Estimated by a model fitted to DFT

1. monoclinic HfO2, complex of substitutional Zr on the Hf site and one Si atom in place of a host O atom at nearest-neighbour separation: ML-predicted HSE06 binding energy in the neutral charge state 0.16 eV